Estimated by a model fitted to DFT

Formula; Method; Remark; Work of separation [J/m²]
R3̄m Bi₂Se₃ (0001)/F4̄3m BeS (111)A; ML-predicted r2SCAN+rVV10; -; 0.26
I4₁/amd Sn (100)/R3̄m NaInSe₂ (011̄2); ML-predicted r2SCAN+rVV10; this method failed a lab check: work of separation; 0.38
P2₁/c NdS₂ (100)/Pnma SrZrO₃ (010); ML-predicted r2SCAN+rVV10; -; 1.4
Pna2₁ LiB₃O₅ (100)/Pnma YAlO₃ (100); ML-predicted r2SCAN+rVV10; -; 1.66
Pnnm PtGe2(101) on Fm-3m Rh(110); ML-predicted r2SCAN+rVV10; -; 3.64
P6₃mc BeO (112̄0)/Pnma MgB₄ (101); ML-predicted r2SCAN+rVV10; -; 1.48
P6222 TaGe2(10-10) on Fm-3m Pd(100); ML-predicted r2SCAN+rVV10; -; 4.13
Fm3̄m Cs₂PbCl₆ (100)/P2₁/c La₂SiO₅ (100); ML-predicted r2SCAN+rVV10; -; 0.39
Fm3̄m ZrB₁₂ (100)/I4/mcm Ir₃Si (001); ML-predicted r2SCAN+rVV10; -; 5.27
Pm3̄m LaB₆ (111)/Pmmn TaNi₃ (001); ML-predicted r2SCAN+rVV10; -; 3.1
Pnma Ru₄Si₃ (001)/R3̄c LaCuO₃ (011̄2); ML-predicted r2SCAN+rVV10; -; 4.18
Fm3̄m CaF₂ (110)/F4̄3m SiC (110); ML-predicted r2SCAN+rVV10; -; 1.24
Pnma IrSi (010)/Fm3̄m Rh (110); ML-predicted r2SCAN+rVV10; -; 4.26
P6₃/mmc Be (0001)/R3̄m LaCuO₂ (011̄2); ML-predicted r2SCAN+rVV10; this method failed a lab check: work of separation; 1.61
Al (001)/Mo-terminated SrMoO₃ (001) stack; ML-predicted r2SCAN+rVV10; this method has passed no lab check, and failed one on pairs that react; 2
Pm3̄m ScPd₃ (100)/P6₃/mmc Os (0001); ML-predicted r2SCAN+rVV10; -; 4.3
Fm-3m VN(100) on P63/mmc C(0001); ML-predicted r2SCAN+rVV10; -; 0.45
C2/c GdNbO₄ (010)/R3̄m B₆O (011̄2); ML-predicted r2SCAN+rVV10; -; 2.73
Cmcm SrSn (010)/P3̄m1 MgBr₂ (0001); ML-predicted r2SCAN+rVV10; this method failed a lab check: work of separation; 0.36
P6₃/mmc Pt₂B (0001)/Pnnm Pd₂B (101); ML-predicted r2SCAN+rVV10; -; 3.39
P6₃/mmc NbSe₂ (0001)/P2₁/c Ba₂TiO₄ (010); ML-predicted r2SCAN+rVV10; this method failed a lab check: work of separation; 0.49
Ca (111)/S-terminated Ti₂SC (0001) stack; ML-predicted r2SCAN+rVV10; this method has passed no lab check, and failed one on pairs that react; 2.78
P4/nmm ZrS (001)/I4₁/amd MoB (001); ML-predicted r2SCAN+rVV10; -; 2.08
P4₂/mnm Ti₂N (110)/Pmmn Ag₃Sn (100); ML-predicted r2SCAN+rVV10; -; 3.06
Amm2 KNbO3(100) on F-43m CdS(100); ML-predicted r2SCAN+rVV10; -; 1.01
Cmc2₁ Al₄CO₄ (010)/P4₂/mnm TiO₂ (100); ML-predicted r2SCAN+rVV10; -; 1.13
P6₃/mmc Ti (101̄1)/P6̄m2 WC (112̄0); ML-predicted r2SCAN+rVV10; -; 6.39
I4/m Ta₄N₅ (001)/Fm3̄m SrS (100); ML-predicted r2SCAN+rVV10; this method failed a lab check: work of separation; 0.88
Pb (111)/MoSi-terminated Mo₃Si (001) stack; ML-predicted r2SCAN+rVV10; this method has passed no lab check, and failed one on pairs that react; 1.8
Fm-3m Rh(110) on Fd-3m TiW(111) [bcc (111)]; ML-predicted r2SCAN+rVV10; -; 6.8
Pm3̄m MgPd (110)/Fm3̄m Cu (111); ML-predicted r2SCAN+rVV10; -; 2.89
P4/nmm ThOSe (001)/P4/nmm NdOCl (001); ML-predicted r2SCAN+rVV10; -; 0.76